ThAl (space group No. 63) | ML-PBEsol + SOC | resistivity at 300 K: 43.3 μΩ cm
MoMnRhGe (space group F-43m) | ML-DFT (r2SCAN) | shear modulus: 80 GPa
Na3AlScSbO6 (space group C2), neutral O vacancy, O-rich | ML-r2SCAN+U | defect formation energy: 5.08 eV
La8Tm5Ga3Te4Rh6 (space group No. 221) | ML-DFT (r2SCAN) (remark: 4f levels left out) | predicted band gap: 0.00 eV
MgZrO3 (magnesium zirconate) (space group No. 161), at 300 K | ML-DFT (r2SCAN) | isotopically pure lattice thermal conductivity: 10.9 W/(m K)
GaSiAsO5 (space group No. 15) | ML-hybrid DFT (HSE06) | electronic permittivity: 3.46
Ag2HgSnTe2O2 (space group No. 5) | ML-r2SCAN+rVV10 (remark: without LO-TO splitting) | top optical phonon: 560 cm⁻¹
interface between Re(0001) and NaF(001) | ML-r2SCAN+rVV10 (remark: this method failed a lab check) | work of separation: 0.40 J/m²
Mg3Cu6Si8Ni12Ge4 (space group No. 166) | ML-DFT (r2SCAN) | shear modulus: 64 GPa
CaNd2Ag2O5 (space group No. 69) | ML-DFT (r2SCAN) | energy of formation: -2.41 eV per atom
Zn4Ti5NbO16 (space group No. 1) | ML-hybrid DFT (HSE06) | predicted band gap: 1.36 eV
amorphous Se-As-Ga-Ge (11 at.% As, 8 at.% Ga and 6 at.% Ge, balance Se) | ML-r2SCAN+D3 (remark: a learned potential made the glass) | predicted gap without tail states: 1.53 eV